Every entry in this file is a machine-learned estimate of what the listed functional would return, not a calculated or measured result. Some random noise has been added.

The ML-estimated r2SCAN number for the best-site segregation energy of Sn on a host lattice site at an interface site in the Pt2Sn3/Si(001) stack (remark: an idealized interface) is -0.8 eV.
The ML-estimated r2SCAN result for the relaxed separation work (lower of the values for leaving the impurity on the film or on the substrate) of Ru(0001)/X1 oxyorthosilicate-type La2SiO5(-101) with 1.4e15 Cl atoms per square centimetre between film and substrate (remark: not checked against measurements) is 0.5 J/m2.
The relaxed film-substrate work of separation for the Ta(110)/TiSi2(010) (C54 structure) interface after the addition of 1.0e15 O atoms per square centimetre (remark: this method has passed no lab check, and failed one on pairs that react), according to ML-estimated r2SCAN+rVV10, is 1.7 J/m2.
Using ML-estimated r2SCAN, we find that the relaxed interfacial work of separation for Sb(0001) deposited over S at 6.9 atoms per nm² on TiSi(210) (FeB structure) (remark: not checked against measurements) is about 0.1 J/m2.
System: an interstitial Pt atom attached to the vacancy-centred TeV cluster in silicon; functional: ML-estimated HSE06; interstitial trapping energy (energy before capture minus energy after, neutral charge states throughout): 4.4 eV.
The ML-estimated HSE06 pairwise binding energy for a defect pair in Si (Fd-3m) with interstitial Zr next to Sc occupying one Si site (remark: all defects neutral) is 2.7 eV.
The binding energy (energy released when two neutral defects form a neutral pair) obtained with ML-estimated HSE06 for a pair of adjacent defects in Ge (Fd-3m) comprising a single Be atom replacing Ge and Cr on a host lattice site is 0.0 eV.
ML-estimated r2SCAN | Al at a site normally held by Si at the interface between amorphous Zr0.7La0.3O1.85 and Si(001) (remark: an idealized interface; a learned potential made the glass) | bulk-to-interface segregation energy | -1.08 eV
The ML-estimated HSE06 number for the binding energy (neutral pair relative to its separate neutral parts, positive if bound) of ZnO with one Be atom in place of a host Zn atom sitting right next to a single Mn interstitial is about 1.38 eV.
The short answer is that the ML-estimated r2SCAN+rVV10 relaxed separation energy per unit area for a layer of Ni(001) on a substrate of X2 oxyorthosilicate-type Y2SiO5(001) with P at 6.2 atoms per nm² sandwiched between them (remark: this method failed a lab check: a work of adhesion's change between two substrates) is about 1.2 J/m2.
The predicted relaxed work of separation (impurity left on the energetically preferred surface) for an interface holding Cr at 1.00 monolayer coverage between Ta(110) and C54-type TiSi2(010) (remark: not checked against measurements), using ML-estimated r2SCAN, is about 4.2 J/m2.
Evaluating the minimum segregation energy (interface minus semiconductor interior, at the most favourable site) for Zr at an interstitial site at the interface of Sc3Si5 on SiGe(110) (remark: an idealized interface) with ML-estimated r2SCAN gives -2.6 eV.
[ML-estimated r2SCAN] The segregation energy per atom (most stable interface position minus a position inside the semiconductor) for Zn at an interstitial site at the boundary between Si(111) and a film of Fe3Si (remark: an idealized interface) is -2.6 eV.
